| compound | space group | system | functional | remark | result |
|---|---|---|---|---|---|
| BaSiN2 | P21/c | - | ML-DFT (r2SCAN) | - | hole eff. mass 1.31 mₑ |
| amorphous Si57Al32La11 oxynitride with 36% N | - | - | ML-DFT (r2SCAN) | a learned potential made the glass | estimated electronic band gap taking tail states into account 3.24 eV |
| ZnGeSbP | P-4 | - | ML-r2SCAN+rVV10 | without LO-TO splitting | maximum zone-center phonon frequency (no LO-TO splitting) 352 1/cm |
| Rb3BeF5 | I4/mcm | (210) surface, from the bulk band edges | ML-DFT (r2SCAN) | - | VBM depth below vacuum 6.31 eV |
| amorphous alumina with a NiV overlayer, with 4.5 interfacial O atoms per nm² | - | - | ML-DFT (r2SCAN) | a learned potential made the glass | W_sep (unrelaxed) 2.23 J/m^2 |
| In0.125Ga0.875As0.6875P0.3125–In0.4375Al0.3125Ga0.25P heterointerface, strained to In0.0625Al0.9375P (001) | - | - | ML-HSE06 + spin-orbit coupling | this method failed a lab check | VBO (In0.125Ga0.875As0.6875P0.3125 − In0.4375Al0.3125Ga0.25P) 0.59 eV |
| InSnZr2 | R-3m | - | ML-DFT (r2SCAN) | - | ΔE_f -0.43 eV/atom |
| Cu2MgSiS4 | I-42m | - | ML-DFT (r2SCAN) | - | shear modulus of elasticity 31.5 GPa |
| (HfO2)0.51(ZrO2)0.28(TiO2)0.12(WO3)0.09 glass | - | - | ML-r2SCAN+rVV10 | a learned potential made the glass | mass density 7.40 g/cm³ |
| InVO3 | Pcca | - | ML-r2SCAN+U and HSE06 | - | ε_s 14.6 |
| Sc2Pa3Ga5 | Cmc21 | - | ML-DFT (PBEsol) | - | electrical resistivity at 300 K 160 μΩ cm |
| CrPd2(311) surface | Cmmm | - | an ML model of the study of adsorption in HSE06 (starting from r2SCAN's structures) | - | energy of adsorption of CO from the Heyd–Scuseria–Ernzerhof (HSE06) functional -1.72 eV |